Estimated by a model fitted to DFT

- Cmcm FeAl6(111) on P63/mmc Os(0001): estimated r2SCAN+rVV10 interface separation energy 4.4 J/m2
- α-Al(110)/Cu3Au-type PaIr₃(100) stack: estimated r2SCAN+rVV10 interface separation energy 5.4 J/m2
- Pn-3m Ag2O(110) on R-3c FeBO3(10-11): estimated r2SCAN+rVV10 interface separation energy 1.3 J/m2
- cubic Laves phase YPt₂(110)/cubic SiC₂N₄(110) stack: estimated r2SCAN+rVV10 (remark: this method failed a lab check: work of separation) interface separation energy 1.3 J/m2